| formula | space group | system | functional | remark | result |
|---|---|---|---|---|---|
| ScOCl | Pmmn | C on O's site | ML-r2SCAN+rVV10 with HSE06 band edges | further charges may be stable | (0/-) thermodynamic transition level above the valence band edge 3.3 eV |
| amorphous In37Te63 | - | - | ML-r2SCAN+rVV10 | a learned potential made the glass | modulus of elasticity 26 GPa |
| PdSe2 monolayer in contact with Nb2CS2 | - | - | ML-r2SCAN+rVV10 with HSE06 band edges | this method failed a lab check | Ec − EF at the interface 1.7 eV |
| Na(100)/4H SiC(0001)A, fit 2 | - | - | ML-r2SCAN+rVV10 with HSE06 band edges | this method failed a lab check | Ec − EF at the interface 1.9 eV |
| La3K2Se2 | C2/m | - | ML-r2SCAN+rVV10 | - | shear elastic modulus 11 GPa |
| Y4C5(010)/GaP(110) | - | - | ML-r2SCAN+rVV10 with HSE06 band edges | this method failed a lab check | Ec − EF at the interface 1.2 eV |
| SnTi2Mg | P4/mmm | - | ML-r2SCAN | - | estimated energy gap 0.0 eV |
| V2CaO6 | C2/m | - | ML-r2SCAN | - | average electron effective mass 5 m0 |